Output of a DFT surrogate for possibly hypothetical materials (not calculations).

Task: estimate the ML-r2SCAN+rVV10 result for C49 ZrSi₂(010) grown on rhombohedral RhF₃(101̄4) (remark: this method failed a lab check).
Answer: separation work 4.40 J m⁻²

Task: estimate the ML model of a dielectric-dependent hybrid + SOC result for Ba0.5Pb0.5TiO3/SrZr0.75Hf0.25O3 on SrSnO3(001) (remark: this method failed a lab check).
Answer: conduction band offset (SrZr₀.₇₅Hf₀.₂₅O₃ relative to Ba₀.₅Pb₀.₅TiO₃) 2.13 eV

Task: estimate the ML-HSE06 + SOC result for the Al₀.₉₃₇₅Ga₀.₀₆₂₅P₀.₂₅Sb₀.₇₅/ZnTe₀.₂₅Se₀.₇₅ heterojunction (substrate: InP(001)) (remark: this method failed a lab check).
Answer: conduction band offset (ZnSe₀.₇₅Te₀.₂₅ relative to Al₀.₉₃₇₅Ga₀.₀₆₂₅P₀.₂₅Sb₀.₇₅) -0.28 eV

Task: estimate the ML-r2SCAN result for Be2Si3C4 (space group P-4m2).
Answer: CBM effective mass 0.33 mₑ